Crystal; Space group; Functional; Result
Ge3N4(10-10)/PbCl2(001); -; ML-r2SCAN+rVV10 with HSE06 band edges; VBM of Ge3N4 relative to PbCl2 1.06 eV
AlFe6Sc12; Im-3, no. 204; ML-r2SCAN; electrical resistivity at 300 K 140 μΩ·cm